Compound  Space group  Method  Plasma energy ħω_p [eV]
ZrIrW2  P4/nbm  ML-r2SCAN  4.43